At the ML model of the study of adsorption in HSE06 (starting from r²SCAN's structures) level, the (103) surface plane of MgIr₂Ge₂ (space group I4/mmm, #139) shows an Ead of H using HSE06 of -0.56 eV. At the ML-r²SCAN+rVV10 with HSE06 band edges level, Pnma Sb2S3(100) on I-42d ZnSnP2(110) shows a valence band discontinuity ΔEv (positive if higher in Sb₂S₃) of -0.75 eV. At the ML-r²SCAN+rVV10 level, amorphous Al70Hf18Si12 oxynitride with 5% N (remark: a learned potential made the glass) shows a Young's modulus E of 149 GPa. At the ML-DFT-r2SCAN level, Sc₂Mn₃Co₂Re₃Sb₁₀ (space group C2, #5) shows an E_f of -0.19 eV per atom. According to ML-r²SCAN with HSE06 band edges, N on O's site in MgTe2O5 (space group Pbcn) (remark: further charges may be stable) has a (0/1-) level relative to the valence band maximum of 0.54 eV. According to ML-DFT-r2SCAN, Mo3Re on amorphous SiO2 (remark: a learned potential made the glass) has an unrelaxed work of separation of 1.82 J m-2. At the ML-r²SCAN with hybrid band edges level, a Ca₀.₅Ga₀.₅O₁.₅Y₀.₁₇/Ge stack (remark: a learned potential made the glass; this method failed a lab check) shows a conduction band discontinuity ΔEc (positive if higher in Ca₀.₅Ga₀.₅O₁.₅Y₀.₁₇) of 1.74 eV. According to ML-DFT-HSE06, MgNiRhO₄ (space group Imma, #74) has a predicted bandgap of 0.41 eV.